ML-r2SCAN with hybrid band edges gives a Si₃Ge channel with an a-Al₀.₇Zr₀.₃ON₀.₄₃ dielectric (remark: a learned potential made the glass; this method failed a lab check) a conduction band offset (Al₀.₇Zr₀.₃O₁N₀.₄₃ minus Si₃Ge) of 1.29 eV. ML-r2SCAN with hybrid band edges predicts that a Si channel with an a-Si₀.₉Mg₀.₁O₁.₉ dielectric (remark: a learned potential made the glass; this method failed a lab check) has a conduction band offset (Si₀.₉Mg₀.₁O₁.₉ minus Si) of 2.89 eV.